A machine-learned model estimated all of the following values to approximate the stated functional; they are not calculations or measurements. Some random noise has been added.

In this work, the interfacial work of separation for a film of Mg(0001) on Sc2O3(110) with an amount of fluorine equivalent to 1.07 ML at the interface (remark: this method failed a lab check: a work of adhesion's change between two substrates) at the ML-predicted r2SCAN+rVV10 level is about 1.37 J/m².
Note that the ML-predicted r2SCAN+rVV10 relaxed separation work for Cr(110) on baddeleyite-structured ZrO2(111) with an amount of nitrogen equivalent to 0.62 ML where the two meet (remark: this method failed a lab check: a work of adhesion's change between two substrates) is 1.0 J/m².
For the relaxed interfacial work of separation for K(110) on Ni2Si(100) with 2.3 atoms/nm² of nitrogen where the two meet (remark: this method has passed no lab check, and failed one on pairs that react), the ML-predicted r2SCAN+rVV10 value is about 1.3 J/m².
The ML-predicted DFT-r2SCAN value of the work of separation for Bi(0001) bonded to La2O3(0001) with 5.8 atoms/nm² of boron in between (remark: not checked against measurements) is 0.22 J/m².
With ML-predicted DFT-r2SCAN, the relaxed work of adhesion for the interface between NiAl(110) and LiAlO2(100) containing 0.59 ML of fluorine (remark: not checked against measurements) is 0.42 J/m².
With ML-predicted r2SCAN+rVV10, the work of separation (relaxed, with the impurity staying on whichever surface gives the lower energy) for CuAu(101) on WO3(001) with an amount of boron equivalent to 1/2 ML trapped beneath the film (remark: this method failed a lab check: a work of adhesion's change between two substrates) is 1.1 J/m².
Turning to an interface holding sulfur at an areal density of 10.4 nm^-2 between Ru(0001) and Pd-ended PdCoO2(0001) (remark: this method has passed no lab check, and failed one on pairs that react), the ML-predicted r2SCAN+rVV10 relaxed film-substrate work of separation amounts to 2.86 J/m².
